Estimates for ideal, clean interfaces

- Pm-3m ScAl3 (110)/Pa-3 CuS2 (110) interface: surrogate r2SCAN+rVV10 work of separation per unit area 3.56 J/m²
- Pnma La2TiO5 (001)/F-43m ZnS (110) interface: surrogate r2SCAN+rVV10 work of separation per unit area 1.28 J/m²
- Fm-3m InTe (111)/Fd-3m TiW (100) [bcc (100)] interface: surrogate r2SCAN+rVV10 work of separation per unit area 2.54 J/m²
- Pm-3n V3Sb (111)/P-3m1 CaZn2P2 (0001) interface: surrogate r2SCAN+rVV10 (remark: this method failed a lab check: work of separation) work of separation per unit area 2.96 J/m²
- I4_1/amd Sn (110)/C2/c Ta6S (001) interface: surrogate r2SCAN+rVV10 work of separation per unit area 3.49 J/m²
- Pm-3n Nb3Sn (111)/P-3m1 Sb2Te (0001) interface: surrogate r2SCAN+rVV10 work of separation per unit area 2.31 J/m²
- Cmcm ScGe (111)/R-3m SrCN2 (01-12) interface: surrogate r2SCAN+rVV10 (remark: this method failed a lab check: work of separation) work of separation per unit area 0.76 J/m²
- Im-3m W(100) on I-42d CuAlS2(110): surrogate r2SCAN+rVV10 (remark: this method failed a lab check: work of separation) work of separation per unit area 2.75 J/m²
- Pm-3m TmMg (110)/Pbca HfO2 (010) interface: surrogate r2SCAN+rVV10 (remark: this method failed a lab check: work of separation) work of separation per unit area 2.28 J/m²
- P-6m2 WC (10-10)/Pm-3m VRh3 (100) interface: surrogate r2SCAN+rVV10 work of separation per unit area 5.65 J/m²
- P6_3/mmc NiSb (10-10)/P-62m Pt2Ge (11-21) interface: surrogate r2SCAN+rVV10 work of separation per unit area 1.8 J/m²
- P63/mcm Zr5Si3(0001) on Fm-3m Co2MnSi(111): surrogate r2SCAN+rVV10 work of separation per unit area 4.11 J/m²
- Pnma Cr3C2(001) on Fm-3m TiN(100): surrogate r2SCAN+rVV10 work of separation per unit area 2.64 J/m²
- Fd-3m YNi2 (111)/Fd-3m LaNi2 (111) interface: surrogate r2SCAN+rVV10 work of separation per unit area 3.39 J/m²
- Fm-3m Au (110)/Pm-3n V3Sb (100) interface: surrogate r2SCAN+rVV10 work of separation per unit area 3.26 J/m²
- P6_3/mmc Ru (10-11)/F-43m NiMnSb (111) interface: surrogate r2SCAN+rVV10 work of separation per unit area 4.27 J/m²